Machine-learning estimates, not calculations

ML-estimated r2SCAN+rVV10 gives Fm-3m NbN(100) on I4/mmm Ba2ZnN2(110) (remark: this method failed a lab check: work of separation) a work of separation per unit area of 1.43 J m-2. ML-estimated r2SCAN+rVV10 predicts that TaN (101̄0) [P6̄m2] grown on 1T'-MoTe₂ (001) has a work of separation per unit area of 0.46 J m-2. ML-estimated r2SCAN+rVV10 predicts that CoSi₂ (110) grown on ZrS (001) has a work of separation per unit area of 1.66 J m-2. ML-estimated r2SCAN+rVV10 gives a Ga (010)/brookite-structured TiO₂ (001) stack (remark: this method failed a lab check: a work of adhesion's change between two substrates) an interface separation energy of 0.75 J m-2. ML-estimated r2SCAN+rVV10 gives NiS (112̄0) grown on tetragonal PbTiO₃ (100) (remark: this method failed a lab check: work of separation) a work of separation per unit area of 0.61 J m-2. ML-estimated r2SCAN+rVV10 gives KMgF₃ (100) grown on NaYS₂ (0001) a work of separation per unit area of 0.75 J m-2. ML-estimated r2SCAN+rVV10 gives Ir₃Si₄ (100) grown on SrMg (100) a work of separation per unit area of 2.51 J m-2. ML-estimated r2SCAN+rVV10 gives Mo (100) grown on Ti₃Se₄ (101̄0) a work of separation per unit area of 2.41 J m-2. ML-estimated r2SCAN+rVV10 gives NbIr (101) grown on As (0001) a work of separation per unit area of 2.11 J m-2. ML-estimated r2SCAN+rVV10 gives AuZn (110) grown on ScNiSb (110) (remark: this method failed a lab check: work of separation) a work of separation per unit area of 2.06 J m-2. ML-estimated r2SCAN+rVV10 gives In (101) grown on Sr₃V₂O₈ (0001) (remark: this method failed a lab check: work of separation) a work of separation per unit area of 0.54 J m-2. ML-estimated r2SCAN+rVV10 gives Nb₄O₅ (101) grown on Ag₂BaSnS₄ (010) (remark: this method failed a lab check: work of separation) a work of separation per unit area of 1.92 J m-2. ML-estimated r2SCAN+rVV10 predicts that SrO (100) grown on WO₃ (001) has a work of separation per unit area of 0.48 J m-2. ML-estimated r2SCAN+rVV10 gives P63/mmc Mg(10-10) on Ibam Ti6Ge5(110) a work of separation per unit area of 1.93 J m-2. ML-estimated r2SCAN+rVV10 predicts that Fe (110) grown on PtSn (101̄0) has a work of separation per unit area of 2.67 J m-2. ML-estimated r2SCAN+rVV10 gives V(110) on TiSi2(001) (C49 structure) (remark: this method has passed no lab check, and failed one on pairs that react) an interface separation energy of 4.16 J m-2. ML-estimated r2SCAN+rVV10 predicts that monoclinic Al₂O₃ (100) grown on BiInO₃ (100) has a work of separation per unit area of 1.03 J m-2. ML-estimated r2SCAN+rVV10 predicts that tetragonal MoO₂ (001) grown on Co₂MnSn (111) has a work of separation per unit area of 2.72 J m-2. ML-estimated r2SCAN+rVV10 predicts that TiN (100) grown on TaMoN (001) has a work of separation per unit area of 3.69 J m-2. ML-estimated r2SCAN+rVV10 gives Cmcm Pd3S(111) on P4/nmm WO3(001) (remark: this method failed a lab check: work of separation) a work of separation per unit area of 0.68 J m-2. ML-estimated r2SCAN+rVV10 gives Pd₇Se₂ (101̄) grown on TiO₂ (112) [I4₁/amd] (remark: this method failed a lab check: work of separation) a work of separation per unit area of 0.78 J m-2. ML-estimated r2SCAN+rVV10 predicts that RbTmS₂ (101̄4) grown on InAs (110) has a work of separation per unit area of 0.5 J m-2. ML-estimated r2SCAN+rVV10 gives BaF₂ (110) grown on ThSe₂ (101) a work of separation per unit area of 0.77 J m-2. ML-estimated r2SCAN+rVV10 predicts that GeS (100) grown on Xe (110) has a work of separation per unit area of 0.16 J m-2. ML-estimated r2SCAN+rVV10 gives Mo₂B (211) grown on TbHg (110) a work of separation per unit area of 3.07 J m-2. ML-estimated r2SCAN+rVV10 gives MoB₂ (011̄2) grown on Fe (100) a work of separation per unit area of 3.87 J m-2. ML-estimated r2SCAN+rVV10 gives Pnnm CuSe2(001) on Pm-3m AuZn(111) a work of separation per unit area of 1.51 J m-2. ML-estimated r2SCAN+rVV10 gives Pnma PtSi(100) on Pnma Pt3Ge2(001) a work of separation per unit area of 2.11 J m-2. ML-estimated r2SCAN+rVV10 predicts that I-42m V3S(110) on Pm-3m BaNbO3(110) has a work of separation per unit area of 1.69 J m-2. ML-estimated r2SCAN+rVV10 predicts that ZnIn₂Te₄ (100) grown on PbS (100) has a work of separation per unit area of 0.25 J m-2. ML-estimated r2SCAN+rVV10 gives Ti₃SiC₂ (0001) grown on NiMnSb (111) a work of separation per unit area of 3.63 J m-2. ML-estimated r2SCAN+rVV10 predicts that SrSn (010) grown on MgWO₄ (010) (remark: this method failed a lab check: work of separation) has a work of separation per unit area of 0.99 J m-2.